* titanium monosilicide(110) slab (P2_13, cubic): ML-r2SCAN vacuum work function 4.6 eV
* LaCo2Si4(010) slab (Pnma, orthorhombic): ML-r2SCAN vacuum work function 3.9 eV
* HfTi6Sn4(0001) slab (R-3m, rhombohedral): ML-r2SCAN vacuum work function 4.0 eV
* Hf3Mg8Ta6TiN18 (C2/m), (100) surface: ML-r2SCAN vacuum work function 2.4 eV
* BaZnGaIrAu(101) slab (Pnma, orthorhombic): ML-r2SCAN vacuum work function 2.5 eV
* Dy3P2Se(10-14) slab (P-3m1, trigonal): ML-r2SCAN vacuum work function 3.0 eV
* TiCo4(20-1) slab (C2/m, monoclinic): ML-r2SCAN vacuum work function 4.2 eV
* Ho2Zr2Ta7C9(-211) slab (P-1, triclinic): ML-r2SCAN vacuum work function 3.5 eV
* Pb2Sc8N7 (P63/mmc), (0001) surface: ML-r2SCAN vacuum work function 4.7 eV
* Y3Te2Se(31-2) slab (C2/m, monoclinic): ML-r2SCAN vacuum work function 2.9 eV
* Sr2Pd10H(100) slab (Cmm2, orthorhombic): ML-r2SCAN vacuum work function 4.2 eV
* BaAg6Ge2(103) slab (P4/mmm, tetragonal): ML-r2SCAN+rVV10 vacuum work function 3.8 eV
* Al4GeBi3 (P-4m2), (113) surface: ML-PBEsol vacuum work function 4.3 eV
* NbPtNi (Cmcm), (110) surface: ML-r2SCAN vacuum work function 4.5 eV
* Pr4ScSb8Pd3(10-13) slab (P-3m1, trigonal): ML-r2SCAN+rVV10 vacuum work function 4.2 eV
* SmW6O8(10-14) slab (R-3, rhombohedral): ML-r2SCAN vacuum work function 4.2 eV